Predictions of a model fitted to DFT for possibly hypothetical materials.

With ML-DFT (r2SCAN), we obtain for Li2Ca2US6 (C2/m) (at 300 K) an isotopically pure lattice thermal conductivity of 1.93 W/(m K).